Estimates for ideal, clean interfaces

We ran ML-predicted r2SCAN+rVV10 on a film of Hf2Ge(112) on Cu3Sn(100) and found that its work of separation is 2.92 J/m².
We ran ML-predicted r2SCAN+rVV10 on I41/amd TiO2(101) on Fd-3m ZnGa2O4(111) and found that its work of separation is 1.43 J/m².
We ran ML-predicted r2SCAN+rVV10 on a film of Cr3C2(001) on LiBr(100) (remark: this method failed a lab check: work of separation) and found that its work of separation is 0.61 J/m².
We ran ML-predicted r2SCAN+rVV10 on Pd(111) on Si2N2O(010) (remark: this method failed its lab check) and found that its work of separation is 2.13 J/m².
When a film of WB(001) on Ni3S2(10-11) is calculated with ML-predicted r2SCAN+rVV10, the work of separation is 2.01 J/m².
When a film of Ta2Ni(110) on LuMg(100) is calculated with ML-predicted r2SCAN+rVV10, the work of separation is 3.68 J/m².
We ran ML-predicted r2SCAN+rVV10 on Pnma NdScO3(001) on F-43m CdS(110) and found that its work of separation is 1.24 J/m².
We ran ML-predicted r2SCAN+rVV10 on a film of rhombohedral BaTiO3(11-20) on ZnIn2Se4(100) and found that its work of separation is 0.26 J/m².
When a film of Y2C(10-14) on LaZn5(10-10) is calculated with ML-predicted r2SCAN+rVV10, the work of separation is 2.15 J/m².
We ran ML-predicted r2SCAN+rVV10 on a film of CaF2(110) on Ca3AsN(100) and found that its work of separation is 1.25 J/m².
We ran ML-predicted r2SCAN+rVV10 on Pmmn Cu3Al(021) on Fm-3m Au(100) and found that its work of separation is 2.76 J/m².
We ran ML-predicted r2SCAN+rVV10 on a film of Ir(110) on ZrSe2(0001) (remark: this method failed a lab check: work of separation) and found that its work of separation is 1.64 J/m².
We ran ML-predicted r2SCAN+rVV10 on a film of LuIr2(111) on Ta3AlC2(0001) and found that its work of separation is 5.82 J/m².
When a film of AlB2(0001) on rhombohedral Ga2O3(10-11) is calculated with ML-predicted r2SCAN+rVV10 (remark: this method failed a lab check: work of separation), the work of separation is 2.56 J/m².
When a film of TaP(001) on Fe(110) is calculated with ML-predicted r2SCAN+rVV10, the work of separation is 4.45 J/m².
We ran ML-predicted r2SCAN+rVV10 on a film of TaSb2(001) on Y6WO12(10-11) (remark: this method failed a lab check: work of separation) and found that its work of separation is 2.33 J/m².
When Hf(0001) on Ta2C(0001) is calculated with ML-predicted r2SCAN+rVV10 (remark: this method has passed no lab check, and failed one on pairs that react), the work of separation is 4.77 J/m².
We ran ML-predicted r2SCAN+rVV10 on a film of Ba2SnO4(001) on PbClF(001) and found that its work of separation is 0.4 J/m².
We ran ML-predicted r2SCAN+rVV10 on a film of Sn(100) on Li2AgSb(110) (remark: this method failed a lab check: work of separation) and found that its work of separation is 0.82 J/m².
We ran ML-predicted r2SCAN+rVV10 on a film of Ru4Si3(001) on GdNbO4(110) (remark: this method failed a lab check: work of separation) and found that its work of separation is 1.24 J/m².
When a film of Ta3B2(100) on SiC(110) [F-43m] is calculated with ML-predicted r2SCAN+rVV10 (remark: this method failed a lab check: work of separation), the work of separation is 3.82 J/m².
When Mg(0001) on Mo-terminated SrMoO3(001) is calculated with ML-predicted r2SCAN+rVV10 (remark: this method has passed no lab check, and failed one on pairs that react), the work of separation is 1.52 J/m².
When R-3m Bi4Se3(0001) on I4/mmm Ca4P2O(001) is calculated with ML-predicted r2SCAN+rVV10 (remark: this method failed a lab check: work of separation), the work of separation is 0.51 J/m².
We ran ML-predicted r2SCAN+rVV10 on a film of Ba2In2O5(100) on CdZnTe2(100) [zincblende (110)] and found that its work of separation is 1.23 J/m².
We ran ML-predicted r2SCAN+rVV10 on P4/mmm CuAu(110) on P63/mmc Re(10-10) and found that its work of separation is 3.63 J/m².
When R-3m Al4C3(0001) on P-3m1 Ba5Nb4O15(0001) is calculated with ML-predicted r2SCAN+rVV10, the work of separation is 0.73 J/m².
We ran ML-predicted r2SCAN+rVV10 on P63/m Ti3Se4(10-10) on P63/mmc Zr2InN(10-10) and found that its work of separation is 1.09 J/m².
We ran ML-predicted r2SCAN+rVV10 on Fm-3m Au(111) on Pm-3m Ti3InN(100) and found that its work of separation is 2.86 J/m².
We ran ML-predicted r2SCAN+rVV10 on Sc(0001) on TaSi2(10−11) (remark: this method has passed no lab check, and failed one on pairs that react) and found that its work of separation is 3.32 J/m².
We ran ML-predicted r2SCAN+rVV10 on a film of ScPd3(110) on HoTe(100) and found that its work of separation is 2.37 J/m².
We ran ML-predicted r2SCAN+rVV10 on a film of NbB2(10-11) on TiSe2(0001) and found that its work of separation is 0.72 J/m².
When a film of HoRh(110) on Sc2Te3(001) is calculated with ML-predicted r2SCAN+rVV10 (remark: this method failed a lab check: work of separation), the work of separation is 1.52 J/m².